Cs2PbBr6 sample notes — ML-estimated direct band-gap energy should be 1.96 eV.